Approximate values from a learned model for possibly hypothetical materials (not first-principles results)

ML-r2SCAN+rVV10 run on Cu2HgSiSe4(010) (Pmn2_1) grown on TaIr3(111) (Pm-3m) (remark: this method failed a lab check) finished: ideal work of separation = 2.03 J m⁻²
ML-r2SCAN+rVV10 run on Pmmm KAuO2(001) on P63/mmc YCuO2(10-10) (remark: this method failed a lab check) finished: ideal work of separation = 0.25 J m⁻²
ML-r2SCAN+rVV10 run on Fe(110) (Im-3m) grown on InVO4(011) (Cmcm), coincidence cell 2 (remark: this method failed a lab check) finished: ideal work of separation = 1.92 J m⁻²
ML-r2SCAN+rVV10 run on SrGd2O4(100) (Pnma) grown on PbTiO3(100) (Pm-3m) (remark: this method failed a lab check) finished: ideal work of separation = 1.65 J m⁻²
ML-r2SCAN+rVV10 run on Ca3SnO(100) (Pm-3m) grown on Al2O3(01-12) (R-3c) (remark: this method failed a lab check) finished: ideal work of separation = 1.30 J m⁻²
ML-r2SCAN+rVV10 run on FeAl3Si2(001) (Pbcn) grown on MgMoN2(0001) (P6_3/mmc) (remark: this method failed a lab check) finished: ideal work of separation = 2.68 J m⁻²
ML-r2SCAN+rVV10 run on Co(0001) (P6_3/mmc) grown on SiO2(110) (I-42d) (remark: this method failed a lab check) finished: ideal work of separation = 1.73 J m⁻²
ML-r2SCAN+rVV10 run on Mg3Sb2(01-11) (P-3m1) grown on GaAs(111)B (F-43m) (remark: this method failed a lab check) finished: ideal work of separation = 0.98 J m⁻²